Rough figures, taken from calculations and perturbed at random

elemental silicon (Si), N in an interstitial position by approximate hybrid DFT (HSE06) → (+1/0) thermodynamic transition level below the conduction band edge 0.24 eV